Estimates only: a machine-learned model predicted what each named method would give, and no value below is a calculation or measurement. Some random noise has been added.

With exchange and correlation described by estimated r2SCAN, the energy of segregation (dopant at the optimal interface site minus dopant in the semiconductor) for an interstitial Mn atom at the interface of Os on Si(110) (remark: an idealized interface) is -2.0 eV.
Method: estimated r2SCAN; property: work of separation; structure: the Co(0001)/VB(111) junction incorporating 2.9e14 atoms/cm² of S (remark: not checked against measurements); value: 4.4 J/m^2.
In the case of Sb at a site normally held by Si at the interface of C₄₉-TiSi₂ (C49) on SiGe(001) (remark: an idealized interface), the segregation energy from estimated r2SCAN is -1.1 eV.
For an overlayer of Cu(111) on HfSiO₄(100) with 0.29 ML of C at the buried interface (remark: not checked against measurements), estimated r2SCAN gives the separation energy per unit area (after relaxation, impurity kept on the side that minimizes the energy) as about 0.25 J/m^2.
With exchange and correlation described by estimated HSE06, the binding energy (energy released when two neutral defects form a neutral pair) for an extra Ru atom on the monolayer and one Hf atom adsorbed on the sheet side by side in MoSe₂ monolayer is 2.35 eV.
System: Ni(111) on RuO₂(110) with H at an areal density of 11.5 nm^-2 between them (remark: this method has passed no lab check, and failed one on pairs that react); functional: estimated r2SCAN+rVV10; work of separation after relaxation: about 1.4 J/m^2.
Q: What is the estimated r2SCAN segregation energy per dopant atom for S at a site normally held by Ge at an interface site in the amorphous HfO₂/Ge(001) stack (remark: an idealized interface; a learned potential made the glass)? A: -1.29 eV.
Q: What is the estimated HSE06 binding energy (positive if they attract) (between neutral defects) for a phosphorus atom occupying an oxygen lattice site paired with a lithium interstitial defect in tetragonal SrTiO3? A: 2.5 eV.
We consider one In atom in place of a host Ge atom at the interface that Ge(001) forms with amorphous Ho₀.₇Si₀.₃O₁.₄₁N₀.₁₆ (remark: an idealized interface; a learned potential made the glass), for which the estimated r2SCAN interface segregation energy (lowest-energy interface site minus semiconductor bulk site) is about 0.15 eV.
In the estimated HSE06 description of the (F_O–Nb_i) defect complex in ceria (CeO2), the binding energy for neutral pair from neutral constituents (positive = bound) is about -0.10 eV.
This section concerns an Ag interstitial defect complexed with a Co interstitial defect (Ag_{i}–Co_{i}) in diamond cubic elemental silicon (Fd-3m, no. 227), whose association energy (energy cost of separating the pair) for neutral defects in estimated HSE06 is 0.38 eV.
The short answer is that the estimated HSE06 binding energy (neutral pair from neutral constituents, > 0 is attractive) for Re on Si's site next to interstitial Al in zinc-blende SiGe (F-43m, an ordered alloy) is 2.2 eV.
Note on a single Ge atom replacing Si at the buried interface of TaRh₃ (relaxed from COD 1537859)-covered Si(001) (remark: an idealized interface): bulk-to-interface segregation energy with estimated r2SCAN is -0.1 eV.
For Te on Si's site next to interstitial Zn in diamond cubic Si (Fd-3m), we find the estimated HSE06 complex binding energy (neutral pair from neutral constituents, energy released on pairing) to be about 0.25 eV.
For a system consisting of interstitial Al next to interstitial Pt in cubic Sc2O3 (Ia-3), the estimated HSE06 binding energy (positive if they attract) (between neutral defects) is about 2.1 eV.
The estimated r2SCAN functional places the work of separation after relaxation for the Ag(001)/tetragonal zirconia-type ZrO₂(001) interface after the addition of B at 1.12 monolayer coverage (remark: not checked against measurements) at 1.1 J/m^2.
The estimated HSE06 value of the binding energy (isolated defects minus complex) for neutral pair from neutral constituents for a complex of a substitutional S impurity at the Ge site and the Cu interstitial in zinc-blende Si0.5Ge0.5 (F-43m, alloy in an ordered configuration) is about 0.7 eV.
